a PbTiO3/BiScO3 heterostructure, pseudomorphic on KSbO3(001) was studied in an ML model of a dielectric-dependent hybrid+SOC (remark: this method failed a lab check), where its hole barrier from the first layer into the second equals 0.22 eV.
a β-Al0.75In0.25GaO3/β-Al1.25In0.5Ga0.25O3 heterostructure, pseudomorphic on β-In0.5Ga1.5O3(−201) was studied in an ML model of a dielectric-dependent hybrid+SOC (remark: this method failed a lab check), where its hole barrier from the first layer into the second equals 0.08 eV.
Within an ML model of a dielectric-dependent hybrid+SOC, a LaScO3/SrHfO3 heterostructure, pseudomorphic on PbZr0.75Sn0.25O3(001) (remark: this method failed a lab check) is found to have a hole barrier from the first layer into the second of 0.52 eV.
Within an ML model of a dielectric-dependent hybrid+SOC, PbTiO3/LaGaO3 on SrTiO3(001) (remark: this method failed a lab check) is found to have a hole barrier from the first layer into the second of 1.28 eV.
NaNbO3/AgTaO3 on SrTiO3(001) was studied in an ML model of a dielectric-dependent hybrid+SOC (remark: this method failed a lab check), where its hole barrier from the first layer into the second equals -0.70 eV.
a Sr0.5Pb0.5Hf0.25Ti0.75O3/SrHf0.75Sn0.25O3 heterostructure, pseudomorphic on SrHf0.5Sn0.5O3(001) was studied in an ML model of a dielectric-dependent hybrid+SOC (remark: this method failed a lab check), where its hole barrier from the first layer into the second equals 1.43 eV.
Within an ML model of a dielectric-dependent hybrid+SOC, a KTa0.25Nb0.75O3/SrHfO3 heterostructure, pseudomorphic on PbHfO3(001) (remark: this method failed a lab check) is found to have a hole barrier from the first layer into the second of 0.71 eV.
Within an ML model of a dielectric-dependent hybrid+SOC, a La0.5Y0.5Al0.5In0.5O3/NaSbO3 heterostructure, pseudomorphic on Ca0.5Pb0.5Zr0.5Ge0.5O3(001) (remark: this method failed a lab check) is found to have a hole barrier from the first layer into the second of 0.56 eV.
a β-Al0.75In0.25GaO3/β-Al1.25Ga0.75O3 heterostructure, pseudomorphic on β-Al1.25In0.5Ga0.25O3(001) was studied in an ML model of a dielectric-dependent hybrid+SOC (remark: this method failed a lab check), where its hole barrier from the first layer into the second equals 0.16 eV.
Within an ML model of a dielectric-dependent hybrid+SOC, a K0.5Na0.5TaO3/SrSnO3 heterostructure, pseudomorphic on PbHfO3(001) (remark: this method failed a lab check) is found to have a hole barrier from the first layer into the second of 0.62 eV.
an Y0.5Bi0.5ScO3/SrTiO3 heterostructure, pseudomorphic on CaHfO3(001) was studied in an ML model of a dielectric-dependent hybrid+SOC (remark: this method failed a lab check), where its hole barrier from the first layer into the second equals 0.58 eV.
Within an ML model of a dielectric-dependent hybrid+SOC, β-Ga2O3/β-Al0.75In0.5Ga0.75O3 on β-AlGaO3(001) (remark: this method failed a lab check) is found to have a hole barrier from the first layer into the second of -0.21 eV.
Within an ML model of a dielectric-dependent hybrid+SOC, a β-AlGaO3/β-Al0.75In0.25GaO3 heterostructure, pseudomorphic on β-AlIn0.5Ga0.5O3(−201) (remark: this method failed a lab check) is found to have a hole barrier from the first layer into the second of -0.18 eV.
a Ba0.5Ca0.5ZrO3/Sr0.5Pb0.5Hf0.5Ti0.5O3 heterostructure, pseudomorphic on Ba0.5Ca0.5TiO3(001) was studied in an ML model of a dielectric-dependent hybrid+SOC (remark: this method failed a lab check), where its hole barrier from the first layer into the second equals -1.44 eV.
a β-Al1.25Ga0.75O3/β-Al0.75Ga1.25O3 heterostructure, pseudomorphic on β-In0.25Ga1.75O3(010) was studied in an ML model of a dielectric-dependent hybrid+SOC (remark: this method failed a lab check), where its hole barrier from the first layer into the second equals -0.09 eV.
Within an ML model of a dielectric-dependent hybrid+SOC, a PbHf0.25Sn0.75O3/Sr0.5Pb0.5SnO3 heterostructure, pseudomorphic on YLuO3(001) (remark: this method failed a lab check) is found to have a hole barrier from the first layer into the second of 0.11 eV.
Within an ML model of a dielectric-dependent hybrid+SOC, a NaNbO3/SrSnO3 heterostructure, pseudomorphic on KTaO3(001) (remark: this method failed a lab check) is found to have a hole barrier from the first layer into the second of 0.73 eV.
a NaSbO3/La0.5Y0.5Al0.5Sc0.5O3 heterostructure, pseudomorphic on LSAT(001) was studied in an ML model of a dielectric-dependent hybrid+SOC (remark: this method failed a lab check), where its hole barrier from the first layer into the second equals -0.82 eV.
Within an ML model of a dielectric-dependent hybrid+SOC, a PbTiO3/KTa0.75Nb0.25O3 heterostructure, pseudomorphic on PrScO3(001) (remark: this method failed a lab check) is found to have a hole barrier from the first layer into the second of 1.04 eV.
a Ba0.5Sr0.5Sn0.25Ti0.75O3/KTaO3 heterostructure, pseudomorphic on SrTiO3(001) was studied in an ML model of a dielectric-dependent hybrid+SOC (remark: this method failed a lab check), where its hole barrier from the first layer into the second equals 0.30 eV.
a BaZrO3/Sr0.5Pb0.5Zr0.5Hf0.5O3 heterostructure, pseudomorphic on PbTiO3(001) was studied in an ML model of a dielectric-dependent hybrid+SOC (remark: this method failed a lab check), where its hole barrier from the first layer into the second equals -1.19 eV.
Within an ML model of a dielectric-dependent hybrid+SOC, a β-Al0.25Ga1.75O3/β-In0.5Ga1.5O3 heterostructure, pseudomorphic on β-Al0.25Ga1.75O3(−201) (remark: this method failed a lab check) is found to have a hole barrier from the first layer into the second of -0.34 eV.
a β-AlIn0.5Ga0.5O3/β-Al0.75Ga1.25O3 heterostructure, pseudomorphic on β-Al0.75In0.5Ga0.75O3(−201) was studied in an ML model of a dielectric-dependent hybrid+SOC (remark: this method failed a lab check), where its hole barrier from the first layer into the second equals 0.20 eV.
Within an ML model of a dielectric-dependent hybrid+SOC, a Ba0.5Sr0.5HfO3/K0.5Na0.5SbO3 heterostructure, pseudomorphic on La0.5Bi0.5ScO3(001) (remark: this method failed a lab check) is found to have a hole barrier from the first layer into the second of 0.02 eV.
Within an ML model of a dielectric-dependent hybrid+SOC, a KNbO3/BaZr0.25Ti0.75O3 heterostructure, pseudomorphic on NdGaO3(001) (remark: this method failed a lab check) is found to have a hole barrier from the first layer into the second of -0.07 eV.
Within an ML model of a dielectric-dependent hybrid+SOC, a β-Al1.25Ga0.75O3/β-Ga2O3 heterostructure, pseudomorphic on β-Ga2O3(−201) (remark: this method failed a lab check) is found to have a hole barrier from the first layer into the second of -0.26 eV.
Within an ML model of a dielectric-dependent hybrid+SOC, an YLuO3/CaZrO3 heterostructure, pseudomorphic on KTaO3(001) (remark: this method failed a lab check) is found to have a hole barrier from the first layer into the second of 0.94 eV.
an AgNbO3/YInO3 heterostructure, pseudomorphic on KTaO3(001) was studied in an ML model of a dielectric-dependent hybrid+SOC (remark: this method failed a lab check), where its hole barrier from the first layer into the second equals 0.73 eV.
Within an ML model of a dielectric-dependent hybrid+SOC, β-In0.5Ga1.5O3/β-Al0.25Ga1.75O3 on β-AlGaO3(001) (remark: this method failed a lab check) is found to have a hole barrier from the first layer into the second of 0.21 eV.
a NaTaO3/BaSnO3 heterostructure, pseudomorphic on PbGeO3(001) was studied in an ML model of a dielectric-dependent hybrid+SOC (remark: this method failed a lab check), where its hole barrier from the first layer into the second equals 0.20 eV.
Within an ML model of a dielectric-dependent hybrid+SOC, a Ba0.5Sr0.5Ti0.5Ge0.5O3/AgTaO3 heterostructure, pseudomorphic on GdScO3(001) (remark: this method failed a lab check) is found to have a hole barrier from the first layer into the second of -0.42 eV.
a NaSbO3/BaTiO3 heterostructure, pseudomorphic on SrTiO3(001) was studied in an ML model of a dielectric-dependent hybrid+SOC (remark: this method failed a lab check), where its hole barrier from the first layer into the second equals -1.16 eV.